Panel (b): Bi3 Mn1 Pd1, room-temperature ML-estimated θ_D 140 K.
yeah I1 O1 Y1 has an ML-estimated highest phonon frequency of 535 cm⁻¹
Recall that the ML-estimated fundamental gap of Li1 N4 O12 Sb1 is 3.82 electron volts.
The room-temperature ML-estimated Young modulus of Cr4 Sc1 Sn8 comes to 115 GPa.
Note that the room-temperature ML-estimated static dielectric constant of GdHfO6Ta is 23.9.
Key facts about Ho2 Lu2 O21 Si6 Yb2
• ML-estimated thermal conductivity: 3.15 W m⁻¹ K⁻¹
Worth remembering: Mn1 S3 has an ML-estimated direct gap of 2.82 eV.
One useful number: La1.9Gd0.1O3 has an ML-estimated modulus of rigidity of 48 GPa.